# Approximate values from a learned model for possibly hypothetical materials

Crystal	Method	Remark	Work of separation [J/m²]
BL Nb₂PtS₆	ML-r²SCAN+rVV10	this method failed a lab check	0.35
BL SeI₃	ML-r²SCAN+rVV10	this method failed a lab check	0.23
BL MnSe₂	ML-r²SCAN+rVV10	this method failed a lab check	0.32
BL Na₂Pb(OH)₆	ML-r²SCAN+rVV10	this method failed a lab check	0.47
bilayer NbSe2I2	ML-r²SCAN+rVV10	this method failed a lab check	0.23
BL HfTe₃	ML-r²SCAN+rVV10	this method failed a lab check	0.38
bilayer NbAsSe4	ML-r²SCAN+rVV10	this method failed a lab check	0.31
bilayer SiAs	ML-r²SCAN+rVV10	this method failed a lab check	0.26
BL Co₂BiTe₄	ML-r²SCAN+rVV10	this method failed a lab check	0.49
BL Bi₂Se₂O	ML-r²SCAN+rVV10	this method failed a lab check	0.32
BL VAgAs₂S₆	ML-r²SCAN+rVV10	this method failed a lab check	0.29
BL AcSe₂	ML-r²SCAN+rVV10	this method failed a lab check	0.34
bilayer CrSe2	ML-r²SCAN+rVV10	this method failed a lab check	0.44
BL Mg₂Al₂Se₅	ML-r²SCAN+rVV10	this method failed a lab check	0.24
BL ZnPSe₃	ML-r²SCAN+rVV10	this method failed a lab check	0.26
bilayer CuYP2Se6 (group 148)	ML-r²SCAN+rVV10	this method failed a lab check	0.26